Estimated by a model fitted to DFT

Calculations on PdCoO2(0001) grown on Al5C3N(0001) with estimated r2SCAN+rVV10 (remark: this method failed a lab check: work of separation) yield a work of separation of 3.38 J/m^2.
Calculations on Ru(10-10) grown on NbRu(101) with estimated r2SCAN+rVV10 yield a work of separation of 5.57 J/m^2.
With estimated r2SCAN+rVV10, we obtain for Zr5Si3(10-10) grown on MgGeN2(010) (remark: this method failed a lab check: work of separation) a work of separation of 2.98 J/m^2.
With estimated r2SCAN+rVV10, we obtain for CoSi(100) grown on NaScO2(10-14) (remark: this method failed a lab check: work of separation) a work of separation of 1.32 J/m^2.